# A fitted model's guesses

According to ML-r2SCAN+rVV10, Y5Ag5Po3Te2S5 (space group R-3m) has an effective hole mass along the crystallographic c axis of 2.1 m₀. According to ML-DFT (r2SCAN), ScMn4Si2 (space group P42/mnm) has a volume of 15 Å³ per atom. At the ML-r2SCAN+U and HSE06 level, Mg5Co2Sc2O12 (space group C2) shows a maximum longitudinal piezoelectric coefficient d33* of 1 pC/N. According to ML-r2SCAN+rVV10, Pd2GeO6 (space group C2/m) (at T = 300 K) has a κ-weighted median phonon speed of 4.5 km/s. According to ML-r2SCAN+U, double perovskite Ca2CrTaO6 (at T = 300 K) has a frequency below which phonons contribute 50% of κL of 75 cm^-1. According to ML-DFT (r2SCAN), MgAgTi (space group Pnma) has an absorptive part of the interband relative permittivity at 1 eV of 41. At the ML-DFT (r2SCAN) level, LiBi3O4Cl2 (space group Amm2) shows an effective hole mass along the crystallographic c axis of 5 m₀. According to ML-r2SCAN with HSE06 band edges, the point defect P_Sc in SrSc2S4 (space group Pnma) (at the chemical potential limit most favorable to the defect) (remark: further charges may be stable) has an E_form at the VBM (q = -1) of 3.9 eV. According to ML-hybrid DFT (HSE06), the (0001) surface of GeS2 (space group R-3m) (from the bulk band edges) has a CBM depth below vacuum of 5.5 eV. According to ML-hybrid DFT (HSE06), the (112) surface plane of copper(II) chromate (space group Cmcm) (from the bulk band edges) has a CBM depth below vacuum of 5.8 eV. According to ML-r2SCAN+U, SrFeGe2O6 (space group P2/c) has a separation of the two highest valence bands in the VBM spin channel of 0.02 eV. According to ML-DFT (r2SCAN), Ag2MnGeTe4 (space group Pmn21) has a cv at 298 K of 0.23 kJ/(kg K). At the ML-r2SCAN+rVV10 level, U8PtSe4S3 (space group R-3m) shows a reflectance at a wavelength of 550 nm of 40 %. According to ML-DFT (r2SCAN), Mg2Zr5Co3Ir2 (space group P2) has a bandgap calculated with spin–orbit coupling (SOC) of 0.0 eV. At the ML-DFT (r2SCAN) level, Mg2CoGe (space group Imm2) shows a vibrational zero-point energy of 36 meV/atom. At the ML-DFT (r2SCAN) level, La3N2Mg2 (space group C2/m) shows a vF,rms of 3.6 ×10⁵ m/s. According to ML-r2SCAN+U and PBEsol+U, Sr8V7O22 (space group C2/m) has an electronic polarizability of 63 Å³ per formula unit. At the ML-DFT (r2SCAN) level, Ba3CuGa3Si2 (space group P-62m) shows an absorptive part of the interband relative permittivity at 1.25 eV of 30. At the ML-r2SCAN+rVV10 level, a Cu(111) coating on baddeleyite-type ZrO2(001) (remark: this method failed a lab check) shows a work of adhesion Wad (at most 2γ_metal) of 1.1 J m-2. According to ML-DFT (r2SCAN), Ti3Au2Zn2P4 (space group P-3m1) has a reflectance at a wavelength of 650 nm of 49 %. At the ML-HSE06+SOC level, the interface of MgSe0.125S0.875 with GaP (substrate: GaAs(001)) shows an estimated Eg(MgS0.875Se0.125) of 4.2 eV. According to ML-r2SCAN+rVV10, ZrTeSeS (space group P21/m) has an absorptive part of the interband relative permittivity at 1 eV of 4.3. At the ML-DFT (r2SCAN) level, Sc2HfPd9 (space group P4/mmm) shows an elastic modulus c13 of 137 GPa. According to ML-r2SCAN+rVV10 with HSE06 band edges, the point defect V_As in InAsTe (space group Pnma) (at the chemical potential limit most favorable to the defect) (remark: further charges may be stable) has an E_form at the VBM (q = 0) of 1.3 eV. At the ML-r2SCAN with HSE06 band edges level, the point defect Si_B in Mg2(BO3)F (space group Pnma) (at the chemical potential limit most favorable to the defect) (remark: further charges may be stable) shows an E_form at the VBM (q = -1) of 6.7 eV. At the ML-DFT (r2SCAN) level, Rb2KEuF6 (space group I4/m) shows an effective hole mass along the crystallographic c axis of 31 m₀. At the ML-DFT (r2SCAN) level, Fe2C3 (space group R-3c) shows a magnetic energy difference ΔE = E_other − EFM (lowest-energy other order) of -14 meV per magnetic atom. At the ML-r2SCAN+rVV10 shifted to the HSE06 gap level, CsRhGeS4 (space group P212121) shows a Δn at 589 nm of 0.3. At the ML-r2SCAN+SOC level, Cs5NaBr6 (space group P63mc) shows a k-linear conduction-band spin-splitting coefficient of 0.010 eV Å. At the ML-DFT (r2SCAN) level, BaCr2Y9 (space group P6/mmm) shows an electronic density of states at the Fermi level N(EF) of 0.8 per eV per atom. According to ML-r2SCAN and HSE06, AgSnF6 (space group P-1) has a frequency of the most intense IR-active phonon of 502 cm^-1. According to ML-DFT (r2SCAN), the (101) surface plane of Mn2Sc3O8 (space group C2/m) (from the bulk band edges) has a CBM depth below vacuum of 5.1 eV.